| compound | space group | system | functional | remark | result |
|---|---|---|---|---|---|
| LiGdMgSnO4F2 | I4_1/acd, no. 142 | - | ML-HSE06 | - | predicted energy band gap 5.03 eV |
| junction between KxNa1−xTaO3 (x = 0.5) and Sr0.5Pb0.5Sn0.5Ti0.5O3, pseudomorphic on KTaO3(001) | - | - | an ML model of a dielectric-dependent hybrid + SOC | this method failed a lab check | E_v(K0.5Na0.5TaO3) - E_v(Sr0.5Pb0.5Sn0.5Ti0.5O3) -0.91 eV |
| Sr3Sc(AlO3)3 | R-3 | (11-20) surface | ML-r2SCAN | - | valence band maximum below the vacuum level 3.96 eV |
| Be2SbN3 | R3m, no. 160 | - | ML-r2SCAN | - | r2SCAN high-frequency relative permittivity 5.77 |
| Y2S3 | P-1 | Bi on S's site | ML-r2SCAN with HSE06 band edges | further charges may be stable | (0/-) CTL above the VBM 1.63 eV |
| MgNi2O4 | Pbcm, no. 57 | - | ML-r2SCAN+U | - | E_form -1.54 eV per atom |
| C12H12BIGe2O3 | P-1, no. 2 | - | ML-r2SCAN+rVV10 | - | hole eff. mass 6.1 m_0 |
| BaRh4O8 | R-3m, no. 166 | (10-11)-oriented surface | ML-RPBE | - | energy of adsorption of CH3 (GGA-RPBE) 0.26 eV |